Learned estimates of DFT results for materials that may not exist:

Task: estimate the ML-r2SCAN with HSE06 band edges result for Au5Sn on AlGaAs2(110) (remark: this method failed a lab check).
Answer: electron barrier 1.1 eV

Task: estimate the ML-r2SCAN with HSE06 band edges result for a MoNi4 contact on InP(100) (remark: this method failed a lab check).
Answer: electron barrier 0.4 eV

Task: estimate the ML-r2SCAN with HSE06 band edges result for a PtSn4 contact on Si(111) (remark: this method failed a lab check).
Answer: electron barrier 0.7 eV

Q: What does ML-r2SCAN with HSE06 band edges give for a PtIn2 contact on BP(110) (remark: this method failed a lab check)?
A: The electron barrier is 1.4 eV.

Task: estimate the ML-r2SCAN with HSE06 band edges result for a Ta5Si3 contact on AlN(0001) (remark: this method failed a lab check).
Answer: electron barrier 2.5 eV

Q: What does ML-r2SCAN with HSE06 band edges give for Ti2AlN on AlGaN2(0001) (remark: this method failed a lab check)?
A: The electron barrier is 1.7 eV.

Task: estimate the ML-r2SCAN with HSE06 band edges result for V3Pt on InGaP2(001) (remark: this method failed a lab check).
Answer: electron barrier 0.8 eV

Task: estimate the ML-r2SCAN with HSE06 band edges result for a HfRh3 contact on InAlP2(110) (remark: this method failed a lab check).
Answer: electron barrier 1.1 eV

Q: What does ML-r2SCAN with HSE06 band edges give for a WNi4 contact on AlAs(110) (remark: this method failed a lab check)?
A: The electron barrier is 0.9 eV.

Q: What does ML-r2SCAN with HSE06 band edges give for a TiAl contact on α-Ga2O3(11-20) (remark: this method failed a lab check)?
A: The electron barrier is 0.1 eV.

Q: What does ML-r2SCAN with HSE06 band edges give for NiSi2 on 6H-SiC(0001) (remark: this method failed a lab check)?
A: The electron barrier is 0.8 eV.

Task: estimate the ML-r2SCAN with HSE06 band edges result for a LaC2 contact on c-BN(110) (remark: this method failed a lab check).
Answer: electron barrier 2.0 eV

Q: What does ML-r2SCAN with HSE06 band edges give for an YAg contact on AlGaN2(000-1) (remark: this method failed a lab check)?
A: The electron barrier is 1.6 eV.

Q: What does ML-r2SCAN with HSE06 band edges give for a W5Si3 contact on α-Ga2O3(0001) (remark: this method failed a lab check)?
A: The electron barrier is 0.6 eV.

Q: What does ML-r2SCAN with HSE06 band edges give for a Ca contact on AlGaN2(0001) (remark: this method failed a lab check)?
A: The electron barrier is 0.9 eV.

Task: estimate the ML-r2SCAN with HSE06 band edges result for Ti4P3 on 3C-SiC(110) (remark: this method failed a lab check).
Answer: electron barrier 0.4 eV

Task: estimate the ML-r2SCAN with HSE06 band edges result for a SnP3 contact on c-BN(110) (remark: this method failed a lab check).
Answer: electron barrier 2.7 eV

Task: estimate the ML-r2SCAN with HSE06 band edges result for Mo3Si on 6H-SiC(000-1) (remark: this method failed a lab check).
Answer: electron barrier 1.2 eV

Task: estimate the ML-r2SCAN with HSE06 band edges result for PtSn2 on In2AsP(110) (remark: this method failed a lab check).
Answer: electron barrier 0.0 eV

Task: estimate the ML-r2SCAN with HSE06 band edges result for a Ni3Sb contact on AlGaAs2(001) (remark: this method failed a lab check).
Answer: electron barrier 0.9 eV

Q: What does ML-r2SCAN with HSE06 band edges give for ZrB12 on GaN(0001) (remark: this method failed a lab check)?
A: The electron barrier is 1.4 eV.

Q: What does ML-r2SCAN with HSE06 band edges give for VZn3 on SiGe(110) (remark: this method failed a lab check)?
A: The electron barrier is 0.7 eV.

Q: What does ML-r2SCAN with HSE06 band edges give for ErSb on CdS(0001) (remark: this method failed a lab check; 4f levels left out)?
A: The electron barrier is -0.2 eV.

Task: estimate the ML-r2SCAN with HSE06 band edges result for Ta2Co on GaN(0001) (remark: this method failed a lab check).
Answer: electron barrier 0.5 eV

Task: estimate the ML-r2SCAN with HSE06 band edges result for a PdH contact on Si(110), with segregated Bi (remark: this method failed a lab check).
Answer: electron barrier 0.5 eV

Task: estimate the ML-r2SCAN with HSE06 band edges result for a ScNi2Ga contact on GaP(110) (remark: this method failed a lab check).
Answer: electron barrier 1.0 eV

Task: estimate the ML-r2SCAN with HSE06 band edges result for a ZrGe contact on CdZnTe2(001) (remark: this method failed a lab check).
Answer: electron barrier 0.7 eV

Q: What does ML-r2SCAN with HSE06 band edges give for ScIr on 6H-SiC(0001) (remark: this method failed a lab check)?
A: The electron barrier is 1.1 eV.

Q: What does ML-r2SCAN with HSE06 band edges give for a MgPd contact on β-Ga2O3(100) (remark: this method failed a lab check)?
A: The electron barrier is 0.1 eV.

Task: estimate the ML-r2SCAN with HSE06 band edges result for a CaAu5 contact on CdS(10-10) (remark: this method failed a lab check).
Answer: electron barrier 0.0 eV

Task: estimate the ML-r2SCAN with HSE06 band edges result for Nb3Ga on ZnO(000-1) (remark: this method failed a lab check).
Answer: electron barrier 0.1 eV

Q: What does ML-r2SCAN with HSE06 band edges give for Nb3Sn on GaN(000-1) (remark: this method failed a lab check)?
A: The electron barrier is 0.8 eV.